# Predictions of a model fitted to DFT

| formula | symmetry | functional | Im ε_inter at ħω = 5 eV |
|---|---|---|---|
| Ir3Zn | C2/m | ML-r²SCAN | 7.24 |
| La8PtAu2 | C2/m | ML-r²SCAN | 5.62 |